Neural-network predictions for known or invented materials (not calculations)

[ML-r2SCAN+rVV10] 1L-MoSi2N4 in contact with TaC (100): unrelaxed work of separation W_sep = 0.48 J/m2
[ML-r2SCAN+rVV10] 1L-MoSSe (Se side down) in contact with graphite: unrelaxed work of separation W_sep = 0.33 J/m2
[ML-r2SCAN+rVV10] 1L-SnSe in contact with Ni (111): unrelaxed work of separation W_sep = 1.70 J/m2
[ML-r2SCAN+rVV10] monolayer Bi2Se3 on ZrTe2: unrelaxed work of separation W_sep = 0.25 J/m2